Calculated results with some random noise added

1. wurtzite aluminium nitride, complex of substitutional Ca on the Al site and substitutional Be on the Al site (Ca_Al–Be_Al): approximate HSE binding energy (positive if they attract) (Fermi level at the conduction band's bottom) -0.29 eV
2. zinc-blende ZnTe, zinc divacancy (Vac_Zn–Vac_Zn): approximate HSE (remark: v_Zn–v_Zn can rearrange into a lower defect) binding energy (positive if they attract) (v_Zn(-2) + v_Zn(-1) → v_Zn–v_Zn(-3)) -0.46 eV